## TiSbO4 (space group P-1)
ML-DFT (r2SCAN) results
optical dielectric constant calculated with r2SCAN: 5.87

## VAg$_3$O$_4$ (space group #218)
ML-hybrid DFT (HSE06) results
high-frequency relative permittivity: 4.52

## LaSe$_3$ (space group #113)
ML-r²SCAN and r²SCAN+rVV10 results
high-frequency relative permittivity: 8.6

## Mn$_3$Ca$_2$Li$_2$F$_{17}$ (space group #15)
ML-hybrid DFT (HSE06) results
high-frequency relative permittivity: 2.28

## ZnF$_2$ (space group #225)
ML-hybrid DFT (HSE06) results
high-frequency relative permittivity: 2.38

## InBiSe$_3$ (space group #40)
ML-hybrid DFT (HSE06) results
high-frequency relative permittivity: 9.3

## Al$_4$Sn$_2$Te$_{10}$Os$_2$O$_3$ (space group #25)
ML-HSE06, on the structure from r²SCAN+U results
high-frequency relative permittivity: 9.1

## BeSc4Al6O16 (space group C2/m)
ML-DFT (r2SCAN) results
optical dielectric constant calculated with r2SCAN: 3.38

## NiCuF$_4$ (space group #140)
ML-r²SCAN and HSE06 results
high-frequency relative permittivity: 2.53

## FeGa$_2$Y$_3$O$_9$ (space group #18)
ML-r²SCAN+U results
high-frequency relative permittivity: 4.39

## TlO(OH) (space group R3m)
ML-hybrid DFT (HSE06) results
high-frequency relative permittivity: 4.49

## Sr2Zn9B6PtO22 (space group Pbam)
ML-hybrid DFT (HSE06) results
high-frequency relative permittivity: 3.32

## AuGa$_3$CsNO$_5$ (space group #6)
ML-hybrid DFT (HSE06) results
high-frequency relative permittivity: 3.46

## PdBi$_8$Si$_7$O$_{28}$ (space group #1)
ML-PBEsol+U results
high-frequency relative permittivity: 5.67

## Hg2SO4 (space group P2/c)
ML-DFT (r2SCAN) results
high-frequency relative permittivity: 3.91

## LiIn4AlS8 (space group F-43m)
ML-DFT (r2SCAN) results
optical dielectric constant calculated with r2SCAN: 6.08